Estimates, from a fitted model

compound | ML-estimated elastic constant c11 [GPa]
CrPSe4 | 102
LaNi2B2Se | 216
cubic PdTe3 (Fm-3m, No. 225) | 107
ZrSn | 176
RbN10 | 29.5
NaLiMn3SeO10 | 146
Ca2.99Mg0.01Fe1.99Al0.01Si3O12 | 285
PrPt9Si4 | 269